Q: What does ML-r²SCAN, of the electrons alone, at long wavelengths give for BeGa$_2$S$_4$ (No. 7)?
A: The n is 2.3.

Q: What does ML-r²SCAN give for CaRhTlSe$_2$S (No. 63)?
A: The n is 3.5.

Q: What does ML-r²SCAN+U and HSE06 give for BaCaMnO4 (I4mm)?
A: The n is 2.3.

Q: What does ML-PBEsol+U give for RbV$_2$CrGa$_2$O$_8$ (No. 146)?
A: The n is 2.1.

Task: estimate the ML-r²SCAN and r²SCAN+rVV10 result for AgRh$_2$O$_3$F (No. 11).
Answer: n 2.9

Task: estimate the ML-r²SCAN0, of the electrons alone, at long wavelengths result for GdGeSbO$_6$ (No. 149).
Answer: n 1.9

Task: estimate the ML-HSE06, of the electrons alone, at long wavelengths result for lutetium molybdate (Lu$_2$Mo$_3$O$_{12}$) (No. 60).
Answer: n 1.66

Q: What does ML-HSE06, on the structure from r²SCAN+U, of the electrons alone, at long wavelengths give for Ni$_2$HfO$_4$ (No. 227)?
A: The n is 2.0.

Task: estimate the ML-HSE06 result for La(SeO$_3$)Cl (No. 62).
Answer: n 1.7

Q: What does ML-HSE06 give for Fe$_2$O$_2$(TeO$_3$) (No. 14)?
A: The n is 2.2.

Task: estimate the ML-HSE06 result for AuAsO$_4$ (No. 15).
Answer: n 1.9

Q: What does ML-HSE06 give for ordered Ba$_{1.5}$Sr$_{1.5}$CaSb$_2$O$_9$ (No. 109)?
A: The n is 1.9.

Task: estimate the ML-r²SCAN, of the electrons alone, at long wavelengths result for Rb$_2$Mg$_2$O$_3$ (No. 14).
Answer: n 1.7

Task: estimate the ML-r²SCAN result for CsKCuPO$_4$ (No. 14).
Answer: n 1.64

Q: What does ML-HSE06 give for C$_{16}$H$_{12}$O$_2$ (No. 4)?
A: The n is 1.7.

Task: estimate the ML-r²SCAN and r²SCAN+rVV10 result for Rb3OBr (P63/mmc).
Answer: n 1.7

Q: What does ML-HSE06 give for Mg2ZnTe6O21 (P1)?
A: The n is 1.9.

Task: estimate the ML-HSE06 result for CaLa2Co2Si3O12 (Cm).
Answer: n 1.8

Q: What does ML-HSE06 give for FrCr$_5$S$_8$ (No. 12)?
A: The n is 2.8.

Task: estimate the ML-HSE06+D3, of the electrons alone, at long wavelengths result for KCr(TeO$_3$)$_2$ (No. 146).
Answer: n 1.9

Q: What does ML-HSE06 give for K2ZnF4 (I4/mmm)?
A: The n is 1.43.

Q: What does ML-r²SCAN give for Ra2CdNpO6 (Fm-3m)?
A: The n is 2.1.

Task: estimate the ML-r²SCAN, of the electrons alone, at long wavelengths result for InYO$_3$ (No. 148).
Answer: n 2.0

Q: What does ML-HSE06 give for AgTi2(NpO4)3 (R-3)?
A: The n is 2.2.

Task: estimate the ML-HSE06, on the structure from r²SCAN+U, of the electrons alone, at long wavelengths result for RhTaO4 (P21/c).
Answer: n 2.5

Task: estimate the ML-PBE0, of the electrons alone, at long wavelengths result for Dy$_2$MgTiO$_6$ (No. 14).
Answer: n 2.0

Task: estimate the ML-r²SCAN result for La$_2$Ag$_3$ScS$_6$ (No. 12).
Answer: n 2.6

Task: estimate the ML-HSE06 result for ZrPO4 (Cmcm).
Answer: n 1.8

Task: estimate the ML-HSE06 result for barium dimolybdate (BaMo$_2$O$_7$) (No. 4).
Answer: n 1.8

Task: estimate the ML-HSE06 result for Mg$_2$NiO$_3$ (No. 59).
Answer: n 1.9

Task: estimate the ML-HSE06 result for VCl3 (P-1).
Answer: n 1.9

Q: What does ML-r²SCAN give for Cu$_4$Cr$_5$O$_{17}$ (No. 2)?
A: The n is 3.1.